Estimates, from a fitted model

PbO0.25Se0.75 has an ML-estimated thermal conductivity λ that is 0.0183 W/(cm K). The ML-estimated room-temperature thermal conductivity of YAsSe2O (P4/nmm, no. 129) lies near 1.78 W/(m K).